Estimates from a network trained on simulations (not simulated directly).

We ran ML-r²SCAN+U+rVV10 on CdPt2WO6 in P-1 and found that its bulk modulus is 135 GPa.